# Predictions of a model fitted to DFT for known or invented materials (not calculations)

Crystal  Theory  Remark  Predicted Tauc gap [eV]
non-crystalline (ZrO$_2$)$_{0.798}$(Al$_2$O$_3$)$_{0.079}$(La$_2$O$_3$)$_{0.045}$(HfO$_2$)$_{0.079}$  ML-r2SCAN with HSE06's shift  a learned potential made the glass; this method failed a lab check  5.21
non-crystalline (TeO$_2$)$_{0.66}$(GeO$_2$)$_{0.21}$(TiO$_2$)$_{0.1}$(HfO$_2$)$_{0.03}$  ML-r2SCAN with HSE06's shift  a learned potential made the glass; this method failed a lab check  3.71